Task: estimate the ML-r²SCAN result for CuAl₂Zr₂Mg₃Ba [R-3m, No. 166].
Answer: formation energy -0.17 eV/atom

Q: What does ML-HSE06+SOC give for MgTe₀.₆₈₇₅S₀.₃₁₂₅/CdTe₀.₆₈₇₅S₀.₃₁₂₅ grown on GaSb(110) (remark: this method failed a lab check)?
A: The hole barrier from the first layer into the second is -0.63 eV.

Task: estimate the ML-r²SCAN result for Ba3Tl2Sn2 [R-3c] (remark: without LO-TO splitting).
Answer: highest zone-center phonon frequency 135 cm-1

Q: What does ML-r2SCAN with HSE06 band edges give for Hg vacancy in Ca2HgZnS4 [I-42m] (in the growth that favours it most) (remark: further charges may be stable)?
A: The formation energy with Fermi level in mid gap is 1.84 eV.

Task: estimate the ML-r2SCAN+rVV10 result for a-Si–Bi–La–O (27.9 at.% Si, 3.8 at.% Bi, 2.8 at.% La and 65.6 at.% O) (remark: a learned potential made the glass).
Answer: formation energy -2.90 eV/atom

Task: estimate the ML-r2SCAN+rVV10 with HSE06 band edges result for a film of MgB₂(0001) [P6/mmm] on MgO(100) [Fm-3m] (remark: this method failed a lab check).
Answer: electron barrier 3.76 eV

Task: estimate the ML-r²SCAN result for In₃Cd₃Sb₃Se₂S [R3m, No. 160].
Answer: static dielectric constant 13.7

Task: estimate the ML-r2SCAN+rVV10 result for W₄SeS₇ [P-1, No. 2].
Answer: mean linear thermal expansion at 300 K 7.2 ppm/K

Q: What does ML-r²SCAN give for glassy Al₀.₄₄Mg₀.₃Si₀.₂₆O₁.₄₈ (remark: a learned potential made the glass)?
A: The estimated gap with tail states is 4.11 eV.

Task: estimate the ML-r²SCAN result for a CrNb electrode on ZrO₂ (remark: a learned potential made the glass).
Answer: unrelaxed work of separation 3.26 J/m²

Task: estimate the ML-r²SCAN result for a neutral S-site vacancy (V_S) in WNb₅Se₇S₆ [R-3m, No. 166] (μ_S at the S-rich limit).
Answer: formation energy 2.50 eV

Task: estimate the ML-HSE result for the (102) surface of MgAg2SiS4 [I-42m] (from the bulk band edges).
Answer: ionization energy 6.54 eV